Approximate values from a learned model for possibly hypothetical materials (not first-principles results)

Calculations on pyrochlore Cu2Hg2SF6 with ML-r2SCAN yield an estimated band gap of 0.28 eV.